Properties predicted by machine learning for real and hypothetical materials (not first-principles results).

formula; theory; interface energy [J/m²]
Be–ZnTe(110) interface; ML-r2SCAN; 1.79
NiSb–ZnSe(001) interface; ML-r2SCAN; 0.98
C49-TiSi2 on AlGaSb2(110); ML-r2SCAN; 1.14
ZrZn2–β-Ga2O3(010) interface; ML-r2SCAN; -0.72
NbPt2–ZnTe(110) interface; ML-r2SCAN; 1.22
PdIn–O-terminated diamond(111) interface; ML-r2SCAN; -2.06
Ag3In–InAlAs2(110) interface; ML-r2SCAN; 0.64
Hf5Si3–Ga2AsSb(110) interface; ML-r2SCAN; 0.64
ZrCu5–AlGaAs2(110) interface; ML-r2SCAN; 0.68
Lu5Si3–ZnO(000-1) interface; ML-r2SCAN; -5.47
Rh2Ge–InGaAs2(001) interface; ML-r2SCAN; 0.77
HfGe–3C-SiC(100) interface; ML-r2SCAN; 2.00
Ni2Si–ZnO(10-10) interface; ML-r2SCAN; 1.23
Ti3Sb–β-Ga2O3(100) interface; ML-r2SCAN; -3.35
Co2Si on ZnO(0001); ML-r2SCAN; 1.39
Ti3Cu4–ZnS(001) interface; ML-r2SCAN; -0.54
IrSn2 on InGaAs2(001); ML-r2SCAN; 0.92
Pd2As on AlGaN2(0001); ML-r2SCAN; 1.41
Pd2B–O-terminated diamond(111) interface; ML-r2SCAN; -3.26
RuAl–AlGaAs2(001) interface; ML-r2SCAN; 1.09
Ni2Ga3–Si(100) interface, with H segregated at the interface; ML-r2SCAN; 0.99
Mg2Y–AlN(10-10) interface; ML-r2SCAN; 1.17
MoAl5 on ZnSe(001); ML-r2SCAN; 0.89
YCu2–AlSb(001) interface; ML-r2SCAN; -0.35
HfAl3 on AlGaAs2(001); ML-r2SCAN; 0.93
FeGe–c-BN(001) interface; ML-r2SCAN; 4.43
PdCoO2–4H-SiC(000-1) interface; ML-r2SCAN; -3.63
Pd–4H-SiC(0001) interface; ML-r2SCAN; -0.74
HfMo2–β-Ga2O3(100) interface; ML-r2SCAN; -2.52
PdCoO2–3C-SiC(100) interface; ML-r2SCAN; -2.79
LaZn4 on CdSe(000-1); ML-r2SCAN; -0.97
Os–BeTe(001) interface; ML-r2SCAN; 2.36